Surrogate-model predictions

B2 ErMg(110) deposited on pyrochlore Ca2Nb2O7(110) by surrogate r2SCAN+rVV10 (remark: this method failed a lab check: work of separation) → work of separation 2.09 J/m^2
tetragonal LaCuOS(102) deposited on cubic MgSe(100) by surrogate r2SCAN+rVV10 → work of separation 1.08 J/m^2
cubic InAs(111)A deposited on rhombohedral NiTiO3(0001) by surrogate r2SCAN+rVV10 → work of separation 1.23 J/m^2
P6/mmm YSi2(11-20) on Fm-3m Au(100) by surrogate r2SCAN+rVV10 → work of separation 2.22 J/m^2
hexagonal Hf5Ge3(0001) deposited on orthorhombic Ni2Ge(100) by surrogate r2SCAN+rVV10 → work of separation 3.83 J/m^2
Fm-3m TiN(100) on Fd-3m Ti2C(110) by surrogate r2SCAN+rVV10 → work of separation 2.25 J/m^2
cubic HoTl(110) deposited on fcc Ni(111) by surrogate r2SCAN+rVV10 → work of separation 3.21 J/m^2
tetragonal MnF2(101) deposited on palmierite-type Ba3V2O8(0001) by surrogate r2SCAN+rVV10 → work of separation 0.44 J/m^2
tetragonal TiAl3(001) deposited on orthorhombic Rh2O3(100) by surrogate r2SCAN+rVV10 (remark: this method failed a lab check: work of separation) → work of separation 4.29 J/m^2
tetragonal Ti4O5(101) deposited on hexagonal Co(10-10) by surrogate r2SCAN+rVV10 → work of separation 4.18 J/m^2
tetragonal Hf3Te2(001) deposited on rhombohedral MgTiO3(01-12) by surrogate r2SCAN+rVV10 (remark: this method failed a lab check: work of separation) → work of separation 0.43 J/m^2
CsCl-type SmRh(111) deposited on orthorhombic TlAgTe(001) by surrogate r2SCAN+rVV10 (remark: this method failed a lab check: work of separation) → work of separation 2.02 J/m^2
Pnma BaH2(001) on I4/mmm Ba2SnO4(001) by surrogate r2SCAN+rVV10 → work of separation 0.65 J/m^2
Hf(0001) in contact with CaO(001) by surrogate r2SCAN+rVV10 (remark: this method failed a lab check: a work of adhesion's change between two substrates) → work of separation 1.03 J/m^2
Fm-3m YSe(100) on Fm-3m BaS(100) by surrogate r2SCAN+rVV10 (remark: this method failed a lab check: work of separation) → work of separation 0.42 J/m^2
cubic TbHg(111) deposited on hexagonal SrPd5(11-21) by surrogate r2SCAN+rVV10 → work of separation 3.31 J/m^2
tetragonal WSi2(001) deposited on orthorhombic Fe3Al2Si4(001) by surrogate r2SCAN+rVV10 → work of separation 3.9 J/m^2
P63/mmc Mo2GaC(0001) on P-3m1 PdTe2(0001) by surrogate r2SCAN+rVV10 → work of separation 2.81 J/m^2
cubic LaPb3(100) deposited on anti-Ruddlesden–Popper Ca4Bi2O(001) by surrogate r2SCAN+rVV10 (remark: this method failed a lab check: work of separation) → work of separation 1.05 J/m^2
cubic CoAl(110) deposited on CsCl-type PrCd(100) by surrogate r2SCAN+rVV10 → work of separation 2.73 J/m^2
P42/mnm MoO2(100) on P63/mmc Ti2AlC(0001) by surrogate r2SCAN+rVV10 → work of separation 4.34 J/m^2
Pnma Ni2Ge(100) on R-3m RbDyO2(10-14) by surrogate r2SCAN+rVV10 (remark: this method failed a lab check: work of separation) → work of separation 1.32 J/m^2
monoclinic Pt3Si(11-1) deposited on trigonal BaMg2Sb2(10-11) by surrogate r2SCAN+rVV10 (remark: this method failed a lab check: work of separation) → work of separation 1.74 J/m^2
bcc Ra(110) deposited on tetragonal CoGa3(001) by surrogate r2SCAN+rVV10 → work of separation 1.99 J/m^2
rhombohedral Pt2Te3(0001) deposited on bcc Na(110) by surrogate r2SCAN+rVV10 → work of separation 0.9 J/m^2
fluorite-type PrH2(110) deposited on orthorhombic YGe3(021) by surrogate r2SCAN+rVV10 → work of separation 1.58 J/m^2
cubic V3Sn(100) deposited on cubic Ir(111) by surrogate r2SCAN+rVV10 → work of separation 4.77 J/m^2
P63/m Nb3Se4(11-20) on Pm-3m LaPb3(111) by surrogate r2SCAN+rVV10 → work of separation 0.87 J/m^2
orthorhombic PtGeSe(010) deposited on tetragonal Cu2CdSiTe4(001) by surrogate r2SCAN+rVV10 → work of separation 0.77 J/m^2
Fd-3m ScNi2(111) on P-6m2 WC(10-10) by surrogate r2SCAN+rVV10 → work of separation 4.81 J/m^2
cubic SrTl(100) deposited on cubic LaPd3(100) by surrogate r2SCAN+rVV10 → work of separation 2.88 J/m^2
hexagonal WC(10-10) deposited on tetragonal MnGa(001) by surrogate r2SCAN+rVV10 → work of separation 5.52 J/m^2